Surrogate-model predictions

Pm-3m YPd3(111) on Im-3m Na(100) | surrogate r²SCAN+rVV10 | work of separation W_sep 1.3 J/m2
trigonal Nd2O2Se(01-11)/orthorhombic LiC(101) interface | surrogate r²SCAN+rVV10 | work of separation W_sep 0.9 J/m2